# Approximate values from a learned model for materials that may not exist

RbRuF6 in R-3m by ML-DFT-r2SCAN -> conduction-band effective mass 23.9 m₀
monoclinic Be3Lu4O9 in P2_1/c, #14 by ML-DFT-r2SCAN -> conduction-band effective mass 0.50 m₀
monoclinic UCdSr2O6 in P2_1/c, #14 by ML-HSE06 with spin-orbit coupling where it matters, over all directions -> conduction-band effective mass 26.2 m₀
orthorhombic Pt2PdCdO6 in Cmmm, #65 by ML-DFT-r2SCAN -> conduction-band effective mass 2.39 m₀
monoclinic ZnCu2GeTe2Se2 in C2, #5 by ML-r2SCAN+rVV10 -> conduction-band effective mass 0.122 m₀
hexagonal Er(OH)3 (erbium hydroxide) in P6_3/m, #176 by ML-DFT-r2SCAN -> conduction-band effective mass 0.54 m₀
rhombohedral MgI2 (magnesium iodide) in R-3m, #166 by ML-r2SCAN+U+rVV10 -> conduction-band effective mass 0.52 m₀
monoclinic BiRbIF3 in C2/m, #12 by ML-DFT-r2SCAN -> conduction-band effective mass 0.83 m₀
monoclinic C12H19Cl3O3Si2 in P2, #3 by ML-r2SCAN+rVV10 -> conduction-band effective mass 7.9 m₀
trigonal OsTi2LaK2O9 in P-3m1, #164 by ML-r2SCAN+U -> conduction-band effective mass 0.94 m₀
FrNa4H2Pb6Cl19 in Fdd2 by ML-r2SCAN+rVV10 -> conduction-band effective mass 2.37 m₀
Ba6Bi3P in P21/c by ML-r2SCAN+rVV10 -> conduction-band effective mass 0.193 m₀
Zn3SeIBr6 in Cm by ML-r2SCAN+U+rVV10 -> conduction-band effective mass 4.5 m₀
cubic ScMg13Si7N19 in P2_13, #198 by ML-DFT-r2SCAN -> conduction-band effective mass 0.41 m₀
SrTeO4 in Pbcn by ML-r2SCAN+rVV10 -> conduction-band effective mass 0.57 m₀
monoclinic Bi2Al2Ti3O12 in C2/m, #12 by ML-r2SCAN, without spin-orbit coupling, over all directions -> conduction-band effective mass 1.17 m₀